Calculated results with some random noise added

crystal  symmetry  system  theory  remark  result
HfZrO4  Pc  C on O's site next to Sr on Hf's site, an ordered alloy  approximate hybrid DFT (HSE06)  C_O–Sr_Hf(+4) may not be converged; the host may rearrange around C_O–Sr_Hf(+2)  (+4/+2) charge transition level above the VBM 3.17 eV
TiO2  P4_2/mnm  diffusion of interstitial Br, rutile, 1+ charge state  approximate DFT (r2SCAN)  -  migration energy (E_m) for three-dimensional transport 1.29 eV
GaP  F-43m  Se migration by the vacancy mechanism, zinc-blende, on P's site, paired with a vacancy of P, charge +2  approximate DFT (r2SCAN)  The guest and the vacancy have formal charges of one sign, so they may repel, and be kept together only by the definition; The lowest form's or the saddle's largest moves, in the smaller cell and then in HSE06, add up to over 0.8 Å, so HSE06's value is less sure  migration energy (E_m) for three-dimensional transport 2.12 eV
monoclinic HfO2  P2_1/c  Nb incorporated on the Hf sublattice complexed with S incorporated on the O sublattice  approximate hybrid DFT (HSE06)  a level of Nb_Hf–S_O may be missing  E_b (positive = bound) for (Nb_{Hf}-S_{O})× from Nb_{Hf}× + S_{O}× 0.07 eV
4H-SiC  P6_3mc  Si on the C site complexed with a vacancy on the C sublattice  approximate hybrid DFT (HSE06)  Si_C–v_C can rearrange into a lower defect  E_b (positive = bound) for (Si_{C}-V_{C})× from Si_{C}× + V_{C}× 1.52 eV
wurtzite AlN  P63mc  Zr on Al's site next to Zr on Al's site  approximate hybrid DFT (HSE06)  -  E_b (positive = bound) for (Zr_{Al}-Zr_{Al})′ from Zr_{Al}′ + Zr_{Al}× 1.97 eV
GaN  -  Si incorporated on the Ga sublattice complexed with a vacancy on the N sublattice  approximate hybrid DFT (HSE06)  -  E_b (positive = bound) for E_F at the CBM -0.28 eV
diamond cubic Si  Fd-3m  N on Si's site next to interstitial C  approximate hybrid DFT (HSE06)  -  (+1/0) charge transition level above the VBM 0.48 eV
zinc-blende ZnSe  F-43m  Cl on Se's site next to a vacancy of Se  approximate hybrid DFT (HSE06)  the host may rearrange around Cl_Se–v_Se(+1); the host may rearrange around Cl_Se–v_Se(-1)  (+1/-1) charge transition level above the VBM 2.32 eV
2H-MoS2  P63/mmc  C on S's site next to F on S's site  approximate hybrid DFT (HSE06)  -  (-1/-2) charge transition level above the VBM 1.01 eV
α-Al2O3  R-3c  Cl incorporated on the O sublattice complexed with H in an interstitial position  approximate hybrid DFT (HSE06)  -  (+2/0) charge transition level above the VBM 4.88 eV
cuprite (Cu2O)  -  Cl incorporated on the O sublattice complexed with H in an interstitial position  approximate hybrid DFT (HSE06)  -  (-1/-2) charge transition level above the VBM 1.83 eV
baddeleyite (ZrO2)  -  Hf incorporated on the Zr sublattice complexed with a vacancy on the Zr sublattice  approximate hybrid DFT (HSE06)  the host may rearrange around Hf_Zr–v_Zr(0); Hf_Zr–v_Zr can rearrange into a lower defect; the host may rearrange around v_Zr(0); v_Zr can rearrange into a lower defect  E_b (positive = bound) for Fermi level at the host's own trapped hole's level -0.27 eV
GeO2  P4_2/mnm  diffusion of interstitial Co, rutile, 2+ charge state, unpaired electrons: 1  approximate DFT (r2SCAN)  By the program's test, r2SCAN's top is a crossing of two electronic states, and not a smooth saddle; If the spin changes on the way, to 3 unpaired electrons, the barrier in r2SCAN could be as low as 0.66 eV; If the spin changes on the way, to 3 unpaired electrons, the barrier in HSE06 could be as low as 0.41 eV  migration barrier E_m in the [0 0 1] direction 1.31 eV
BN  P6_3/mmc  diffusion of interstitial Pt, hexagonal, neutral charge state  approximate DFT (r2SCAN)  -  migration energy barrier E_m parallel to the (0 0 1) plane 0.18 eV
SnO  P4/nmm  Cl migration by the interstitial mechanism, tetragonal, charge -1  approximate DFT (r2SCAN)  -  migration energy barrier E_m parallel to the (0 0 1) plane 0.27 eV
Rh  -  vacancy-assisted diffusion of substitutional Au on Rh sites  approximate DFT (r2SCAN)  -  migration energy (E_m) for three-dimensional transport 1.69 eV
InGaZnO4  P2/m  Sn on Ga's site next to a vacancy of In, an ordered alloy  approximate hybrid DFT (HSE06)  Sn_Ga–v_In(-1) can rearrange into a lower defect; Sn_Ga–v_In(-2) can rearrange into a lower defect; Sn_Ga–v_In can rearrange into a lower defect  (-1/-2) charge transition level above the VBM 0.47 eV
Ta  Im-3m  H migration by the interstitial mechanism, bcc  approximate DFT (r2SCAN)  -  migration energy (E_m) for three-dimensional transport 0.06 eV
hexagonal La2O3  -  Al incorporated on the La sublattice complexed with Zr incorporated on the La sublattice  approximate hybrid DFT (HSE06)  -  (+1/-1) charge transition level above the VBM 4.45 eV
GaAs  -  Si incorporated on the As sublattice complexed with a vacancy on the As sublattice  approximate hybrid DFT (HSE06)  v_As can rearrange into a lower defect  E_b (positive = bound) for (Si_{As}-V_{As})′′ from Si_{As}′ + V_{As}′ -0.32 eV
ZnO  -  Si incorporated on the Zn sublattice complexed with H in an interstitial position  approximate hybrid DFT (HSE06)  -  E_b (positive = bound) for E_F at midgap -0.86 eV
monoclinic Ga2O3  -  N incorporated on the O sublattice complexed with N incorporated on the O sublattice  approximate hybrid DFT (HSE06)  -  E_b (positive = bound) for (N_{O}-N_{O})•• from N_{O}• + N_{O}• 2.66 eV
In2O3  Ia-3  diffusion of interstitial B, bixbyite, 3+ charge state  approximate DFT (r2SCAN)  -  migration energy (E_m) for three-dimensional transport 1.68 eV